## cubic Au4 Mg1 Sc1 in F-43m
ML-DFT-r2SCAN results
heat of formation: -0.49 eV/atom

## RhSi on CdS (10-10)
ML-DFT-r2SCAN results
interfacial energy: 1.48 J/m^2

## Sn0.69Al0.23In0.08O1.85 glass
ML-r2SCAN+rVV10 results
remark: a learned potential made the glass
formation energy relative to the pure elements: -2.04 eV/atom

## S0.42Si0.38Sb0.2 glass
ML-DFT-HSE06 results
remark: a learned potential made the glass
predicted E_gap (excl. tail states): 2.11 eV

## monoclinic Al3 Mg7 in C2/m, (3 1 -2)-oriented surface
ML-DFT-r2SCAN results
work function φ: 3.80 eV

## amorphous Si87Sr8Al5 oxide
ML-DFT-r2SCAN results
remark: a learned potential made the glass
energy of formation (E_form): -2.96 eV/atom

## tetragonal W5Si3 (100)/trigonal AlPO4 (10-10)
ML-r2SCAN+rVV10 with HSE06 band edges results
remark: this method failed a lab check
electron barrier height: 1.08 eV

## Mo3Ga on top of a-Al2O3
ML-DFT-r2SCAN results
remark: a learned potential made the glass
work of separation with slabs frozen at the interface geometry: 1.23 J/m^2

## orthorhombic La2 S4 Se1 Si1 in Pbcm, (1 0 0)-oriented surface, from the bulk band edges
ML-DFT-HSE06 results
ionisation energy: 6.17 eV

## H-LiTa3O8 in Pmma, native oxygen interstitial (O(i))
ML-r2SCAN with HSE06 band edges results
remark: further charges may be stable
(+1/0) CTL above the VBM: 1.53 eV

## Pm-3m ScF3(110) on Pmmn Ag3Sn(001)
ML-r2SCAN+rVV10 results
remark: this method failed a lab check
interfacial work of separation: 0.52 J/m^2

## rhombohedral La6 O12 Te1 in R-3
ML-DFT-r2SCAN results
isotropic average of the lattice thermal conductivity tensor at 300 K without isotopic disorder (phonon Boltzmann equation, r2SCAN meta-GGA): 4.5 W/m·K